These calculated values have been blurred a little, so none is exact

At the approximate HSE06 hybrid DFT level, a copper–magnesium defect pair (Cu_i–Mg_Hf) in monoclinic HfO2 shows an acceptor ionization energy (−/0) of 3.18 eV.